Estimated by a model fitted to DFT

With surrogate r2SCAN+rVV10, we obtain for MgO₂H₂ (0001) (P-3m1) with a Bi₄Se₃ (0001) (R-3m) overlayer (remark: this method failed a lab check: work of separation) an ideal work of separation (W_sep) of 0.25 J/m2.
Calculations on Li(110) on Ni2Si(100) (Co2Si structure) with surrogate r2SCAN+rVV10 (remark: this method has passed no lab check, and failed one on pairs that react) yield a separation work of 2.41 J/m2.
With surrogate r2SCAN+rVV10, we obtain for Pbcm PbO(100) on R-3c IrF3(0001) an ideal work of separation (W_sep) of 1.06 J/m2.
With surrogate r2SCAN+rVV10, we obtain for Pmmn Cu3Sn(100) on P63/mmc MoTe2(0001) (remark: this method failed a lab check: work of separation) an ideal work of separation (W_sep) of 0.5 J/m2.
Calculations on LaNi₂ (111) (Fd-3m) with a gallium (100) (Cmce) overlayer with surrogate r2SCAN+rVV10 yield an ideal work of separation (W_sep) of 2.3 J/m2.
With surrogate r2SCAN+rVV10, we obtain for hafnium triselenide (101) (P2₁/m) with a zirconium (0001) (P6₃/mmc) overlayer (remark: this method failed a lab check: work of separation) an ideal work of separation (W_sep) of 3.25 J/m2.
Calculations on P6/mmm LaGa2(0001) on Pnma Ni2Si(101) with surrogate r2SCAN+rVV10 yield an ideal work of separation (W_sep) of 2.92 J/m2.
With surrogate r2SCAN+rVV10, we obtain for Y₄C₅ (010) (Pbam) with a tantalum trisulfide (10-1) (P2₁/m) overlayer an ideal work of separation (W_sep) of 1.96 J/m2.